# Output of a DFT surrogate for real and hypothetical materials

| Compound | Symmetry | Functional | Result |
|---|---|---|---|
| BaAg3Ga | Fmm2 | ML-r²SCAN | intraband plasma frequency 3.6 eV |
| FeNiPt6 | P4/mmm | ML-r²SCAN | intraband plasma frequency 5.6 eV |
| monoclinic As6 Co3 Pt1 Sb2 Sc8 | C2/m | ML-r²SCAN | intraband plasma frequency 1.8 eV |
| NdRu2S2 | P4/nmm | ML-r²SCAN | intraband plasma frequency 3.7 eV |
| La3Al3Au2 | Cmcm | ML-r²SCAN | intraband plasma frequency 2.3 eV |
| tetragonal C4 La2 Pt1 Sb3 | P-4m2 | ML-r²SCAN | intraband plasma frequency 3.9 eV |
| monoclinic Ge4 Pd1 Sn1 | C2/c | ML-r²SCAN | intraband plasma frequency 3.9 eV |
| La5RhTe4 | R3m | ML-r²SCAN | intraband plasma frequency 1.5 eV |
| SrRh4Zn6 | P-6m2 | ML-r²SCAN | intraband plasma frequency 3.8 eV |
| PrGa2Al20 | Fd-3m | ML-r²SCAN | intraband plasma frequency 4.8 eV |
| Pt5RhSe12 | C2/m | ML-r2SCAN+rVV10 | intraband plasma frequency 1.7 eV |
| MgHfPd2Ga2 | P-3m1 | ML-r²SCAN | intraband plasma frequency 5.7 eV |
| orthorhombic Ba2 Pd5 Sn4 | Fmmm | ML-r²SCAN | intraband plasma frequency 3.5 eV |
| V3Rh | Pm-3n | ML-r²SCAN | intraband plasma frequency 3.7 eV |
| YK6Sb8 | Fm-3m | ML-r²SCAN | intraband plasma frequency 1.7 eV |
| orthorhombic Ag1 La1 Ti2 | Cmcm | ML-r²SCAN | intraband plasma frequency 2.3 eV |
| orthorhombic In5 P3 Te3 | Pmm2 | ML-r²SCAN | intraband plasma frequency 0.9 eV |
| orthorhombic Al6 Mn6 Zr1 | Imm2 | ML-r²SCAN | intraband plasma frequency 1.6 eV |
| hexagonal C1 Ga1 Ta1 V1 | P-6m2 | ML-r²SCAN | intraband plasma frequency 3.9 eV |
| Ni3Al | Pm-3m | ML-r2SCAN, from the Fermi surface | mean intraband plasma frequency 4.5 eV |
| monoclinic Ga2 Rh1 Sc8 | C2/m | ML-r²SCAN | intraband plasma frequency 1.6 eV |
| orthorhombic Al6 Cu2 Pt1 | Immm | ML-r²SCAN | intraband plasma frequency 7.5 eV |
| rhombohedral Ca3 S8 Y5 | R-3m | ML-r²SCAN | intraband plasma frequency 4.6 eV |
| monoclinic Ti1 Tl2 | C2/m | ML-r²SCAN | intraband plasma frequency 3.3 eV |